Rough figures, taken from calculations and perturbed at random

approximate HSE06 gives interstitial H next to interstitial H in monoclinic HfO2 (space group P21/c) a transition level (0/2-) above Ev of 4.47 eV.

approximate HSE06 gives O vacancy in cubic Sc2O3 (space group Ia-3) an acceptor ionization energy (0/1-) of 5.65 eV.

approximate HSE06 predicts that Te on Si's site next to interstitial O in diamond cubic Si (space group Fd-3m) has a donor level (1+/0) above Ev of 1.07 eV.

approximate HSE06 predicts that Hf on Zr's site next to Si on Zr's site in monoclinic ZrO2 (space group P21/c) (remark: some electrons of Hf_Zr–Si_Zr(-2) may be the host's own) has a double acceptor level (1-/2-) above Ev of 4.79 eV.

approximate HSE06 gives a Ca-on-Al substitution next to a Ca-on-Al substitution in AlN a double donor level (2+/1+) above Ev of -0.32 eV.

approximate HSE06 gives a F-on-O substitution next to an Al-on-Y substitution in cubic Y2O3 (space group Ia-3) an acceptor ionization energy (0/1-) of 5.11 eV.

approximate HSE06 predicts that a B-on-Mg substitution next to a B-on-Mg substitution in MgO has an acceptor ionization energy (0/1-) of 6.51 eV.

approximate HSE06 predicts that interstitial O next to a Be-on-Si substitution in 4H-SiC (remark: Be_Si–O_i can rearrange into a lower defect) has an acceptor ionization energy (0/1-) of 1.34 eV.

approximate HSE06 predicts that interstitial H next to a Ti-on-Al substitution in alpha-Al2O3 has a double donor level (2+/1+) above Ev of 3.48 eV.

approximate HSE06 predicts that a N-on-B antisite next to a C-on-B substitution in h-BN (space group P63/mmc) has an acceptor ionization energy (0/1-) of 4.45 eV.

approximate HSE06 predicts that a P-on-Si substitution next to a La-on-Zr substitution in zircon-type ZrSiO4 has a transition level (0/2-) above Ev of 5.59 eV.

approximate HSE06 predicts that a N-on-O substitution next to a N-on-O substitution in beta-Ga2O3 has a transition level (2+/0) above Ev of 1.66 eV.

approximate HSE06 gives a Ga vacancy next to a Zn-on-Ga substitution in GaAs (remark: Zn_Ga–v_Ga(0) can rearrange into a lower defect; the host may rearrange around Zn_Ga–v_Ga(0); the host may rearrange around Zn_Ga–v_Ga(-1); Zn_Ga–v_Ga can rearrange into a lower defect) an acceptor ionization energy (0/1-) of 0.58 eV.

approximate HSE06 gives B on Si's site next to N on O's site in α-quartz SiO2 (space group P3221) (remark: B_Si–N_O(+2) has rearranged away from the named sites; the host may rearrange around B_Si–N_O(+2)) a double donor level (2+/1+) above Ev of 0.35 eV.

approximate HSE06 gives a La-on-Hf substitution next to a B-on-Si substitution in HfSiO4 (space group I41/amd) a double acceptor level (1-/2-) above Ev of 1.46 eV.

approximate HSE06 gives Cl on S's site next to Re on Mo's site in 2H-MoS2 (space group P63/mmc) a double donor level (2+/1+) above Ev of -0.11 eV.

approximate HSE06 predicts that Mg on Ti's site next to N on O's site in anatase TiO2 (space group I41/amd) has a transition level (0/3-) above Ev of 2.86 eV.

approximate HSE06 predicts that interstitial H next to a Zn vacancy in ZnSe (remark: the host may rearrange around v_Zn–H_i(+1)) has a transition level (1+/1-) above Ev of 0.26 eV.

approximate HSE06 gives a Ti vacancy next to a La-on-Sr substitution in tetragonal TiSrO3 (space group I4/mcm) (remark: sensitive to the host's soft mode; the perfect host can distort, which the reference lacks; the host may rearrange around La_Sr–v_Ti(+1); La_Sr–v_Ti can rearrange into a lower defect) a transition level (1+/3-) above Ev of 1.14 eV.

approximate HSE06 predicts that a Zn vacancy next to a Si-on-Ga substitution in ZnGaInO4 (space group P2/m) (ordered alloy) (remark: the host may rearrange around Si_Ga–v_Zn(+2); a lower state of Si_Ga–v_Zn(+2) may be missing) has a transition level (2+/1-) above Ev of 1.06 eV.

approximate HSE06 predicts that a vacancy of O next to a vacancy of O in alpha-quartz GeO2 (space group P3121) (remark: v_O–v_O(+4) may not be converged; v_O–v_O(+2) may not be converged) has a transition level (4+/2+) above Ev of 2.31 eV.

approximate HSE06 gives interstitial F next to interstitial F in GaN a double acceptor level (1-/2-) above Ev of 2.13 eV.

approximate HSE06 predicts that a Zn-on-In substitution next to a Zn-on-In substitution in cubic In2O3 (remark: the host may rearrange around Zn_In–Zn_In(+1)) has a donor level (1+/0) above Ev of 0.98 eV.

approximate HSE06 gives a substitutional Sn atom next to a substitutional Be atom in C (space group Fd-3m) an acceptor ionization energy (0/1-) of 5.33 eV.